Rb2CdFeC6N6 (Fm-3m, #225) / ML-HSE06 / birefringence Δn: 0.000